Predictions of a model fitted to DFT for real and hypothetical materials (not simulated directly).

V$_3$Sb in contact with BeTe(001) | ML-r2SCAN meta-GGA | interface energy 1.3 J/m²
PdCu3 on CdSe(10-10) | ML-r2SCAN meta-GGA | interface energy 0.9 J/m²
VB in contact with In$_2$AsP(001) | ML-r2SCAN meta-GGA | interface energy 1.8 J/m²
Ti5Si3 on GaSb(110) | ML-r2SCAN meta-GGA | interface energy 1.0 J/m²